# A fitted model's guesses for known or invented materials (not simulated directly)

[ML-r2SCAN+rVV10] I4/mcm Ni2B (101) with a P63/mmc Ru (10-10) overlayer, fit 3 (remark: this method failed a lab check): work of separation = 5.02 J/m²